Estimates for ideal, clean interfaces

compound, method, remark, work of interfacial separation [J/m^2]
TiC(100) on ZrS3(001), ML-predicted r2SCAN+rVV10, this method failed a lab check: work of separation, 0.41